{"compound": "NaCaTiSe3", "space_group": "P21/m", "method": "ML-DFT-r2SCAN", "electron band mass [m0]": 2.21}